A fitted model's guesses for real and hypothetical materials (not first-principles results)

ML-r²SCAN+rVV10 run on zirconium nitride (100) [Fm-3m]/trimolybdenum silicide (100) [Pm-3n] junction, lattice match 3 (remark: this method failed a lab check) finished: work of separation per unit area = 2.81 J/m²
ML-r²SCAN with HSE06 band edges run on RuSb on c-BN(001) (remark: this method failed a lab check) finished: n-SBH = 3.53 eV
ML-r²SCAN run on crystalline titanium carbide/a-HfSiO4 gate stack, interfacial oxygen 4.5 nm⁻² (remark: a learned potential made the glass; this method failed a lab check) finished: metal gate effective work function = 3.91 eV
ML-GW (G₀W₀@HSE06) run on Cs4Gd4BiSb3F24 (P21/c) finished: estimated band-gap energy = 4.60 eV